Values estimated by a neural network for real and hypothetical materials (not simulated directly).

ML-DFT (r2SCAN) gives trigonal Rb$_{3}$BiV$_{2}$O$_{8}$ (P-3m1) a hole effective mass m$_{h}$* of 4.0 m0.